Surrogate-model predictions

Compound  Case  Theory  Diffusion barrier [eV]
β-Ga2O3  diffusing Mn interstitials in the +4 charge state  ML-HSE06  1.19